Li₂SrSn (#64) by ML-PBEsol + SOC -> electrical resistivity at 300 K 68 μΩ·cm